Au(001)/LiGaO2(010) stack
functional: ML-r²SCAN+rVV10 with HSE06 band edges
electron Schottky barrier: 2.20 eV

Ca(111)/β-silicon nitride-type Si3N4(0001) stack
functional: ML-r²SCAN+rVV10 with HSE06 band edges
electron Schottky barrier: 3.23 eV

Pt(111)/Zr-terminated CaZrO3(010) stack
functional: ML-r²SCAN+rVV10 with HSE06 band edges
electron Schottky barrier: 3.05 eV

Ru(0001)/KBr(001) stack
functional: ML-r²SCAN+rVV10 with HSE06 band edges
electron Schottky barrier: 2.16 eV

Ti(0001)/CaWO4(112) stack
functional: ML-r²SCAN+rVV10 with HSE06 band edges
electron Schottky barrier: 1.01 eV

Ag(111)/CaSnO3(001) stack
functional: ML-r²SCAN+rVV10 with HSE06 band edges
electron Schottky barrier: 0.91 eV

Re(0001)/α-silicon nitride-type Si3N4(0001) stack
functional: ML-r²SCAN+rVV10 with HSE06 band edges
electron Schottky barrier: 3.95 eV

Re(0001) on LaAlO3(10−10) (rhombohedral perovskite structure)
functional: ML-r²SCAN+rVV10 with HSE06 band edges
electron Schottky barrier: 1.87 eV

W(110) on In2O3(11−20) (corundum structure)
functional: ML-r²SCAN+rVV10 with HSE06 band edges
electron Schottky barrier: -0.74 eV

TiAl(101)/KBr(001) stack
functional: ML-r²SCAN+rVV10 with HSE06 band edges
electron Schottky barrier: 1.58 eV

Co(0001)/ZnO(11−20) stack
functional: ML-r²SCAN+rVV10 with HSE06 band edges
electron Schottky barrier: 0.07 eV

Pt(111)/KBr(001) stack
functional: ML-r²SCAN+rVV10 with HSE06 band edges
electron Schottky barrier: 3.06 eV

TiN(001)/InTaO4(010) stack
functional: ML-r²SCAN+rVV10 with HSE06 band edges
electron Schottky barrier: 1.12 eV

Pt(001)/SnO(001) stack
functional: ML-r²SCAN+rVV10 with HSE06 band edges
electron Schottky barrier: 0.04 eV

CuAu(101)/LaAlO3(10−10) stack
functional: ML-r²SCAN+rVV10 with HSE06 band edges
electron Schottky barrier: 2.18 eV

Pd(001)/KBr(110) stack
functional: ML-r²SCAN+rVV10 with HSE06 band edges
electron Schottky barrier: 2.36 eV

Pb(001)/Ca-terminated CaSnO3(010) stack
functional: ML-r²SCAN+rVV10 with HSE06 band edges
electron Schottky barrier: 0.77 eV

Pb(001)/Li2O(111) stack
functional: ML-r²SCAN+rVV10 with HSE06 band edges
electron Schottky barrier: 5.10 eV

Pb(001)/rutile-type TiO2(100) stack
functional: ML-r²SCAN+rVV10 with HSE06 band edges
electron Schottky barrier: 0.32 eV

Tl(0001)/SnO2(100) stack
functional: ML-r²SCAN+rVV10 with HSE06 band edges
electron Schottky barrier: -0.70 eV

Na(110) on LaOCl(001) (matlockite structure)
functional: ML-r²SCAN+rVV10 with HSE06 band edges
electron Schottky barrier: 0.50 eV

V(110)/bixbyite-type In2O3(110) stack
functional: ML-r²SCAN+rVV10 with HSE06 band edges
electron Schottky barrier: -0.62 eV

Tl(0001)/corundum-type In2O3(11−20) stack
functional: ML-r²SCAN+rVV10 with HSE06 band edges
electron Schottky barrier: -0.57 eV

RuAl(110) on B2O3(01−11) (trigonal boria structure)
functional: ML-r²SCAN+rVV10 with HSE06 band edges
electron Schottky barrier: 3.31 eV